Al$_{0.6875}$In$_{0.3125}$As/GaP heterostructure, coherently strained to (001)-oriented AlAs$_{0.6875}$Sb$_{0.3125}$ by ML-HSE06 + SOC (remark: this method failed a lab check) -> CBM of GaP relative to In$_{0.3125}$Al$_{0.6875}$As -0.45 eV
In$_{0.4375}$Al$_{0.25}$Ga$_{0.3125}$As$_{0.5}$P$_{0.5}$/Al$_{0.75}$Ga$_{0.25}$As$_{0.4375}$Sb$_{0.5625}$ heterostructure, coherently strained to (001)-oriented InP by ML-HSE06 + SOC (remark: this method failed a lab check) -> CBM of Al$_{0.75}$Ga$_{0.25}$As$_{0.4375}$Sb$_{0.5625}$ relative to In$_{0.4375}$Al$_{0.25}$Ga$_{0.3125}$As$_{0.5}$P$_{0.5}$ 0.51 eV
Ga$_{0.6875}$In$_{0.3125}$As/Ga$_{0.8125}$Al$_{0.1875}$As heterostructure, coherently strained to (001)-oriented AlAs$_{0.375}$Sb$_{0.625}$ by ML-HSE06 + SOC (remark: this method failed a lab check) -> CBM of Al$_{0.1875}$Ga$_{0.8125}$As relative to In$_{0.3125}$Ga$_{0.6875}$As 0.32 eV
AlSb$_{0.625}$As$_{0.375}$/Ga$_{0.75}$In$_{0.25}$P heterostructure, coherently strained to (001)-oriented In$_{0.375}$Ga$_{0.625}$As by ML-HSE06 + SOC (remark: this method failed a lab check) -> CBM of In$_{0.25}$Ga$_{0.75}$P relative to AlAs$_{0.375}$Sb$_{0.625}$ -0.21 eV
In$_{0.5}$Al$_{0.5}$As$_{0.5625}$P$_{0.4375}$/AlSb$_{0.1875}$As$_{0.8125}$ heterostructure, coherently strained to (001)-oriented Si by ML-HSE06 + SOC (remark: this method failed a lab check) -> CBM of AlAs$_{0.8125}$Sb$_{0.1875}$ relative to In$_{0.5}$Al$_{0.5}$As$_{0.5625}$P$_{0.4375}$ -0.15 eV
Hg$_{0.5625}$Cd$_{0.4375}$S$_{0.75}$Se$_{0.25}$/Mg$_{0.5625}$Cd$_{0.4375}$Se heterostructure, coherently strained to (110)-oriented InP by ML-HSE06 + SOC (remark: this method failed a lab check) -> CBM of Cd$_{0.4375}$Mg$_{0.5625}$Se relative to Hg$_{0.5625}$Cd$_{0.4375}$S$_{0.75}$Se$_{0.25}$ 1.21 eV
In0.5Al0.5As/Al0.875Ga0.125Sb on InP(001) by ML-HSE06 + SOC (remark: this method failed a lab check) -> CBM of Al$_{0.875}$Ga$_{0.125}$Sb relative to In$_{0.5}$Al$_{0.5}$As 0.37 eV
MgSe$_{0.1875}$S$_{0.8125}$/Al$_{0.4375}$In$_{0.5625}$P heterostructure, coherently strained to (001)-oriented Al$_{0.8125}$Ga$_{0.1875}$P by ML-HSE06 + SOC (remark: this method failed a lab check) -> CBM of In$_{0.5625}$Al$_{0.4375}$P relative to MgS$_{0.8125}$Se$_{0.1875}$ -0.33 eV